Surrogate-model predictions

With ML-estimated HSE06, we obtain for the nearest-neighbour pair of the As_Ge substitutional defect and a single Ni interstitial in diamond-cubic Ge in Fd-3m a binding energy (positive if they attract) (As_Ge(+1) + Ni_i(0) → As_Ge–Ni_i(+1)) of -0.01 eV.

Calculations on the nearest-neighbour pair of the As_O substitutional defect and a single K interstitial in tetragonal SrTiO3 with ML-HSE06 yield a binding energy evaluated at the conduction band's bottom of 0.07 eV.

Calculations on the Ta_Hf-Ta_Zr pair in HfZrO4 in Pc (an ordered alloy) with surrogate HSE06 yield a reaction energy gain for Ta_Hf(-1) + Ta_Zr(0) → Ta_Hf–Ta_Zr(-1) of 0.44 eV.

Calculations on Ti on the Si sublattice and C substituting for Si side by side in 4H-SiC with surrogate HSE06 yield a binding energy (positive if they attract) (C_Si(0) + Ti_Si(0) → C_Si–Ti_Si(0)) of 0.07 eV.

Calculations on the Si_In substitutional defect paired with a single Zr atom replacing Ga at nearest-neighbour distance in CuAu-type InGaAs2 (an ordered alloy) with surrogate HSE06 yield a charge-neutral pair binding energy of -0.22 eV.

With ML-estimated HSE06, we obtain for Ge on In's site next to interstitial Na in zinc-blende InP in F-43m a binding energy (positive if they attract) (Fermi level at the valence band's top) of -0.35 eV.

With ML-predicted HSE06, we obtain for substitutional As on the Al sublattice next to Li on the Al site in zinc-blende AlAs a binding energy of the complex formed via As_Al(+2) + Li_Al(-1) → As_Al–Li_Al(+1) of 0.96 eV.

Calculations on Cl occupying one O site and one Zr atom in place of a host Ti atom side by side in anatase TiO2 with surrogate HSE06 yield a binding energy (attraction positive) for Cl_O(+3) + Zr_Ti(0) → Cl_O–Zr_Ti(+3) of -0.16 eV.